Compound & Functional & Remark & Electron Schottky barrier [eV] \\
\hline
Zr (10$\bar{1}$0) deposited on AlGaN$_{2}$ (100) [wurtzite (11-20)] & ML-r²SCAN+rVV10 with HSE06 band edges & this method failed a lab check & 1.80 \\
cubic NbN (100) deposited on BiOCl (001) & ML-r²SCAN+rVV10 with HSE06 band edges & this method failed a lab check & -0.54 \\
TmAu (110) deposited on MgO (100) & ML-r²SCAN+rVV10 with HSE06 band edges & this method failed a lab check; 4f levels left out & 2.02 \\
Ir$_{2}$Si (010) deposited on ferroelectric orthorhombic HfO$_{2}$ (100) & ML-r²SCAN+rVV10 with HSE06 band edges & this method failed a lab check & 2.03 \\
ScS (100) deposited on ScNiSb (110) & ML-r²SCAN+rVV10 with HSE06 band edges & this method failed a lab check & 0.36 \\
CoSn (10$\bar{1}$0) deposited on K$_{3}$OI (100) & ML-r²SCAN+rVV10 with HSE06 band edges & this method failed a lab check & 0.35 \\
Fm-3m TiN(100) on I-42d CuGaS2(101) & ML-r²SCAN+rVV10 with HSE06 band edges & this method failed a lab check & 0.84 \\
Mo (111) deposited on CuPN$_{2}$ (100) & ML-r²SCAN+rVV10 with HSE06 band edges & this method failed a lab check & 2.10 \\
HfTe$_{3}$ (001) deposited on SrO (100) & ML-r²SCAN+rVV10 with HSE06 band edges & this method failed a lab check & 3.98 \\
P63/mmc Tc(0001) on Fm-3m PbS(100) & ML-r²SCAN+rVV10 with HSE06 band edges & this method failed a lab check & -0.22 \\
Pm-3m YZn(110) on Pnma YF3(010) & ML-r²SCAN+rVV10 with HSE06 band edges & this method failed a lab check & 2.66 \\
TmAu (111) deposited on trigonal La$_{2}$O$_{3}$ (01$\bar{1}$1) & ML-r²SCAN+rVV10 with HSE06 band edges & this method failed a lab check; 4f levels left out & 1.09 \\
Ag (111) deposited on Bi$_{4}$Si$_{3}$O$_{12}$ (100), coincidence cell 3 & ML-r²SCAN+rVV10 with HSE06 band edges & this method failed a lab check & 1.97 \\
Nb$_{3}$B$_{4}$ (001) deposited on IrP$_{3}$ (100) & ML-r²SCAN+rVV10 with HSE06 band edges & this method failed a lab check & 1.14 \\
Ti (10$\bar{1}$0) deposited on Sb$_{2}$Te$_{3}$ (0001) & ML-r²SCAN+rVV10 with HSE06 band edges & this method failed a lab check & -0.05 \\
P63/mmc Cr2AlC(10-10) on Fm-3m K2SiF6(111) & ML-r²SCAN+rVV10 with HSE06 band edges & this method failed a lab check & 3.60 \\
YB$_{2}$ (10$\bar{1}$0) deposited on ZnGeP$_{2}$ (110) & ML-r²SCAN+rVV10 with HSE06 band edges & this method failed a lab check & 1.02 \\
I4/mmm MoSi2(001) on Pbca PdSe2(001) & ML-r²SCAN+rVV10 with HSE06 band edges & this method failed a lab check & 0.33 \\
Im-3m Mo(110) on R-3 MgTiO3(0001), fit 2 & ML-r²SCAN+rVV10 with HSE06 band edges & this method failed a lab check & 0.76 \\
PtSe$_{2}$ (0001) deposited on AlGa$_{3}$N$_{4}$ (010) [wurtzite (11-20)] & ML-r²SCAN+rVV10 with HSE06 band edges & this method failed a lab check & 2.22 \\
Au (111) deposited on AgBr (100) & ML-r²SCAN+rVV10 with HSE06 band edges & this method failed a lab check & 1.26 \\
NiSi (001) deposited on MgGeN$_{2}$ (010) & ML-r²SCAN+rVV10 with HSE06 band edges & this method failed a lab check & 1.59 \\
hexagonal Co (10$\bar{1}$0) deposited on Mg$_{3}$BN$_{3}$ (10$\bar{1}$0) & ML-r²SCAN+rVV10 with HSE06 band edges & this method failed a lab check & 1.04 \\
PrPt$_{2}$ (110) deposited on GeS (100) & ML-r²SCAN+rVV10 with HSE06 band edges & this method failed a lab check; 4f levels left out & 0.72 \\